Predictions of a model fitted to DFT for real and hypothetical materials (not first-principles results)

We ran ML-HSE06 on Nd2Nb6S9O3 in P-1, triclinic (remark: 4f levels left out) and found that its predicted energy band gap is 0.83 eV.
We ran ML-r²SCAN with HSE06's shift on a-Ti0.61Ba0.32B0.07O1.645 (remark: a learned potential made the glass; this method failed a lab check) and found that its predicted Tauc bandgap Eg is 4.42 eV.
We ran ML-r²SCAN, quasi-harmonic to first order on MgSi2B12 in Pbam, orthorhombic and found that its mean linear thermal expansion coefficient at 300 K from r2SCAN is 4.1 ppm/°C.
When the (010) face of Zr2Te in Pnma, orthorhombic is calculated with ML-r2SCAN, the work function φ is 3.73 eV.
When a tin dopant on an arsenic site (Sn_{As}) in ScAsS3 in Pnma, orthorhombic is calculated with ML-HSE06 (remark: further charges may be stable), the (−/0) thermodynamic transition level above the valence band edge is 0.59 eV.
We ran ML-r2SCAN on Mn8CrSiN4 in P3m1 and found that its Drude plasma frequency is 1.80 eV.
We ran ML-r2SCAN on TaAl28Fe7Pd21 in P63mc, hexagonal and found that its predicted energy band gap is 0.00 eV.
When Sr3O2 in I4/mmm, tetragonal is calculated with ML-r2SCAN, the shear modulus G is 30.2 GPa.
When the (10-2) face of FrNa6ErZnSe11 in P21, monoclinic is calculated with ML-r2SCAN (remark: 4f levels left out), the ionisation energy is 4.07 eV.
We ran ML-r²SCAN+U on BaRh2MoO6 in P1 and found that its bulk elastic modulus is 125 GPa.
When the In2AsP(001)/ScNiGa2 interface is calculated with ML-r²SCAN with HSE06 band edges (remark: this method failed a lab check), the n-type SBH is -0.19 eV.
When Cd4SiTe2 in Pnma, orthorhombic is calculated with ML-r2SCAN, the ΔEf is -0.17 eV atom⁻¹.
We ran ML-r²SCAN+rVV10 on LiGaCr4S8 in F-43m and found that its average electron effective mass is 0.42 m₀.
We ran ML-r2SCAN on amorphous Fe60Ti31B9 (remark: a learned potential made the glass) and found that its dens. is 6.41 g/cm³.
We ran ML-r2SCAN on amorphous Nb68Ga32 oxide (remark: a learned potential made the glass) and found that its zero-frequency dielectric constant is 17.1.
When YAsTe in Pnma, orthorhombic is calculated with ML-r²SCAN+rVV10, the ΔEf is -1.40 eV atom⁻¹.
When a bilayer of NbRuS4 is calculated with ML-r²SCAN+rVV10 (remark: this method failed a lab check), the work of separation W_sep is 0.373 J m-2.
We ran ML-r2SCAN on HfIn on a-ZrO2 (remark: a learned potential made the glass) and found that its unrelaxed interfacial separation energy per unit area is 2.09 J m-2.
We ran ML-r²SCAN+rVV10 on amorphous silicon magnesium boron yttrium oxynitride (Mg/(Si+Mg+B+Y) = 0.25, B/(Si+Mg+B+Y) = 0.08, Y/(Si+Mg+B+Y) = 0.07, N/(N+O) = 0.2) (remark: a learned potential made the glass) and found that its dens. is 2.87 g/cm³.
We ran ML-r2SCAN on the (001) face of SrTl6Ag14GeS13 in Pmmn, orthorhombic and found that its ionisation energy is 4.57 eV.
We ran ML-HSE06 on PrLuO2I2 in P4mm, tetragonal and found that its electronic dielectric constant is 4.44.
When KPt2Se3 in P-3m1 is calculated with ML-r²SCAN+rVV10, the average electron effective mass is 0.40 m₀.
When a TaRu(101) [P4/mmm]/Th(100) [Fm-3m] stack is calculated with ML-r²SCAN+rVV10 (remark: this method failed a lab check), the W_sep is 3.40 J m-2.
When the (201) face of Ta3In2 in P4/mbm, tetragonal is calculated with ML-r2SCAN, the E_surf is 1.71 J m-2.